Estimates for ideal, clean interfaces

compound  method  remark  result
LaMg(110) (Pm-3m) on top of LaCuO3(11-20) (R-3c)  estimated r2SCAN+rVV10  -  work per unit area to separate the interface into two free surfaces 7.98 J/m^2
W(110) (Im-3m) on top of ZrGeTe4(010) (Cmc21)  estimated r2SCAN+rVV10  this method failed a lab check: work of separation  work per unit area to separate the interface into two free surfaces 1.78 J/m^2
Fm-3m NbN(100) on Pn-3m Cu2O(110)  estimated r2SCAN+rVV10  this method failed a lab check: work of separation  work per unit area to separate the interface into two free surfaces 1.58 J/m^2
Ca3VN3(001) (Cmcm) on top of RbHoO2(10-11) (R-3m)  estimated r2SCAN+rVV10  -  work per unit area to separate the interface into two free surfaces 1.1 J/m^2
Mo2N(001) (I41/amd) on top of Ca2AsI(10-14) (R-3m)  estimated r2SCAN+rVV10  this method failed a lab check: work of separation  work per unit area to separate the interface into two free surfaces 1 J/m^2
SrPd2(110) (Fd-3m) on top of LaRhO3(001) (Pnma)  estimated r2SCAN+rVV10  this method failed a lab check: work of separation  work per unit area to separate the interface into two free surfaces 2.25 J/m^2
interface between Ru(0001) and rutile-structured TiO2(101)  estimated r2SCAN+rVV10  this method failed a lab check: a work of adhesion's change between two substrates  reversible work per unit area to separate the interface into two free surfaces 1.73 J/m^2
Pnnm NiSb2(010) on Fm-3m LaMg3(100)  estimated r2SCAN+rVV10  -  work per unit area to separate the interface into two free surfaces 2.19 J/m^2
P-31m PbSb2O6(10-12) on Ibam SiS2(010)  estimated r2SCAN+rVV10  -  work per unit area to separate the interface into two free surfaces 0.32 J/m^2
In(001) (I4/mmm) on top of Fe3Al2Si3(001) (P-1)  estimated r2SCAN+rVV10  this method failed a lab check: work of separation  work per unit area to separate the interface into two free surfaces 2.29 J/m^2
CdSe(10-10) (P63mc) on top of RuTe2(100) (Pa-3)  estimated r2SCAN+rVV10  -  work per unit area to separate the interface into two free surfaces 0.52 J/m^2
Pm-3m VTc(111) on I4/mmm Hf3Te2(001)  estimated r2SCAN+rVV10  -  work per unit area to separate the interface into two free surfaces 1.96 J/m^2
Rh(111) (Fm-3m) on top of SrPd5(11-21) (P6/mmm)  estimated r2SCAN+rVV10  -  work per unit area to separate the interface into two free surfaces 3.38 J/m^2
Hf3Ge2(100) (P4/mbm) on top of Y4C5(110) (Pbam)  estimated r2SCAN+rVV10  -  work per unit area to separate the interface into two free surfaces 3.29 J/m^2
NiSi3P4(100) (I-42m) on top of Sr3BiN(110) (Pm-3m)  estimated r2SCAN+rVV10  -  work per unit area to separate the interface into two free surfaces 0.86 J/m^2
CoGa3(001) (P42/mnm) on top of CuAu(110) (P4/mmm)  estimated r2SCAN+rVV10  -  work per unit area to separate the interface into two free surfaces 2.68 J/m^2